## PbSnO3/La0.5Bi0.5GaO3 on BiScO3(001)
an ML model of a dielectric-dependent hybrid + spin-orbit coupling results
remark: this method failed a lab check
CBM of the second layer relative to the first layer: 1.0 eV

## Ga₀.₈₇₅Al₀.₁₂₅N/In₀.₀₆₂₅Al₀.₄₃₇₅Ga₀.₅N heterojunction grown on Al₀.₅₆₂₅Ga₀.₄₃₇₅N(0001)
ML-HSE06 + spin-orbit coupling results
remark: this method failed a lab check
VBM of the first layer relative to the second layer: 0.1 eV

## Fe₀.₄₈Ta₀.₂₃Hf₀.₁₁Ge₀.₁₈ glass
ML-r2SCAN results
remark: a learned potential made the glass; the modulus is about 15% above a fully relaxed glass's
E-modulus: 136 GPa

## P4₂/mnm MgH₂(110)/I4/mcm TiSb₂(110) junction
ML-r2SCAN+rVV10 results
remark: this method failed a lab check
W_sep: 1.1 J m-2

## Al [P6₃/mmc], dilute As impurity
ML-r2SCAN results
solution energy relative to the elemental solute: 0.7 eV

## GaH₅Mg [Pmn2₁], (111) surface plane
ML-r2SCAN results
γ_surf: 0.3 J m-2

## Rb2LiLaBr6 [Fm-3m]
ML-r2SCAN+rVV10 results
hole effective mass mh*: 1.6 m₀

## Pm3̄m Ti₃AlN(100) contact to P2₁/c Ba₃As₁₄(010)
ML-r2SCAN+rVV10 with HSE06 band edges results
remark: this method failed a lab check
electron barrier height: 1.0 eV

## VNi₃/O-terminated diamond(110) interface
ML-r2SCAN with HSE06 band edges results
remark: this method failed a lab check
electron barrier height: 3.4 eV

## Eu₄Ta₅Te₁₅ [C2/m], (401̄) surface plane
ML-RPBE results
RPBE ΔE_ads(*N): 0.3 eV

## Fe₂O₅Sr₂ [Ima2], N(O)
ML-HSE06 results
remark: further charges may be stable
(0/-) acceptor level above the valence band: 1.3 eV

## crystalline In₃Hf on an a-ZrO₂ substrate, with 4.5 interfacial O atoms per nm²
ML-r2SCAN results
remark: a learned potential made the glass; this method failed a lab check
metal gate effective work function: 3.9 eV

## MgO₈Sr₇ [P3m1]
ML-HSE06 results
ΔHf: -2.7 eV per atom

## Bi₂In₂Ta₇Ti₅ [Pm3̄]
ML-r2SCAN results
estimated Eg: 0.0 eV

## Al₂O₅Sr₂ [Ima2], Au(Al)
an ML model of the study of a defect (r2SCAN, against HSE06's band edges) results
remark: further charges may be stable
E_f(defect) at EF = (EV + EC)/2 for the most favorable chemical potentials: 0.7 eV

## Ga₂MgNi₅ [Amm2]
ML-r2SCAN results
bulk modulus B: 163 GPa